The numbers that follow are not calculations or measurements: all are machine-learned estimates of what the specified method would give. Some random noise has been added.

For Pt(111)/LaInO3(001) (orthorhombic perovskite structure) with 1.2e15 atoms/cm² of O between film and substrate (remark: not checked against measurements), surrogate r2SCAN gives the relaxed work of separation (impurity left on the energetically preferred surface) as 0.8 J/m².
Entry for the Sn(100)/VN(001) (rock salt structure) interface after the addition of F at 4.0 atoms per nm² (remark: not checked against measurements): surrogate r2SCAN relaxed separation work = 0.3 J/m2.
Turning to the Ta(110)/ZrO2(101) (tetragonal zirconia structure) boundary decorated with 13.2 N atoms per square nanometre (remark: not checked against measurements), the surrogate r2SCAN film-substrate work of separation (including relaxation, with the impurity remaining on the surface where it is more stable) amounts to 0.7 J/m2.
Evaluating the work of separation (relaxed separated slabs minus the joined interface, per unit area, with the impurity on its preferred side) for a layer of Cr(110) on a substrate of Zr-ended orthorhombic perovskite-type SrZrO3(101) with B at a dose of 3.0e14 cm^-2 sandwiched between them (remark: this method failed a lab check: a work of adhesion's change between two substrates) with surrogate r2SCAN+rVV10 gives about 2.0 J/m².
We consider La(111) deposited over H at 1.22 monolayer coverage on anti-rutile-type Ti2N(101) (remark: this method has passed no lab check, and failed one on pairs that react), for which the surrogate r2SCAN+rVV10 relaxed separation work is 2.05 J/m2.
With surrogate r2SCAN+rVV10, the work of separation (relaxed separated slabs minus the joined interface, per unit area, with the impurity on its preferred side) for the Ag(111)/Pd2Si(11-21) (Fe2P structure) stack with C impurities at 4.7e14 cm⁻² between the layers (remark: this method has passed no lab check, and failed one on pairs that react) is 2.1 J/m2.
When the AgMg(110)-on-In2O3(110) (bixbyite structure) interface carrying 7.6 atoms of Ti per square nanometre (remark: this method failed a lab check: a work of adhesion's change between two substrates) is treated with surrogate r2SCAN+rVV10, the relaxed work of separation (cost per unit area of detaching the film, with the impurity on the more favourable face) is 1.1 J/m².
System: the W(110)/fluorite-type ThO2(111) boundary decorated with 9.2 Zr atoms per square nanometre (remark: not checked against measurements); functional: surrogate r2SCAN; relaxed adhesion energy (work per area to split the interface, minimized over which surface keeps the impurity): 1.29 J/m².
For the Ag(111)/LaOBr(001) (matlockite structure) interface with O impurities at 1.3e15 cm⁻² (remark: not checked against measurements), we find the surrogate r2SCAN work of separation after relaxation to be 0.06 J/m².
Within surrogate r2SCAN+rVV10, the interfacial work of separation for the RuAl(110)/spinel-type MgAl2O4(001) stack with 8.4 atoms/nm² of Cl between the layers (remark: this method failed a lab check: a work of adhesion's change between two substrates) comes to 0.7 J/m².
The work of adhesion (energy per area to part the interface into relaxed surfaces, leaving the impurity where the energy is lower) for Al2O3(0001) (corundum structure) covered first with 4.1 atoms of H per square nanometre and then with TiN(001) (remark: not checked against measurements), according to surrogate r2SCAN, is 0.1 J/m2.
